{"formula": "C2HO2Br3", "sg": "C2/c", "xc": "ML-r2SCAN+rVV10", "hole mass [m_e]": 4.7}
{"formula": "monoclinic KSn₂I₄F", "sg": "P2₁/c, No. 14", "xc": "ML-HSE", "estimated band gap [eV]": 2.82}